Q: What does ML-DFT-r2SCAN give for Ti6TlZn2 (P-62m)?
A: The imaginary dielectric function ε$_{2}$ (interband only) at 2 eV is 21.3.

Q: What does ML-DFT-r2SCAN give for LuMg$_{2}$ (Fd-3m)?
A: The imaginary dielectric function ε$_{2}$ (interband only) at 2 eV is 9.9.

Task: estimate the ML-DFT-r2SCAN result for FeIrNiV (Pmmm).
Answer: imaginary dielectric function ε$_{2}$ (interband only) at 2 eV 50.0

Task: estimate the ML-DFT-r2SCAN result for Li$_{16}$SnTi$_{4}$Zn$_{3}$ (Pmmm).
Answer: imaginary dielectric function ε$_{2}$ (interband only) at 2 eV 15.3

Q: What does ML-DFT-r2SCAN give for KPt$_{3}$Si (P6/mmm)?
A: The imaginary dielectric function ε$_{2}$ (interband only) at 2 eV is 17.1.

Q: What does ML-DFT-r2SCAN give for BeLa$_{2}$PtSc$_{3}$ (I4$_{1}$md)?
A: The imaginary dielectric function ε$_{2}$ (interband only) at 2 eV is 19.1.

Task: estimate the ML-DFT-r2SCAN result for Ga$_{2}$Sc$_{3}$Zn$_{3}$ (C2).
Answer: imaginary dielectric function ε$_{2}$ (interband only) at 2 eV 16.4

Task: estimate the ML-r²SCAN+rVV10 result for La$_{2}$SSn$_{3}$Te$_{5}$Tl (Amm2).
Answer: imaginary dielectric function ε$_{2}$ (interband only) at 2 eV 15.7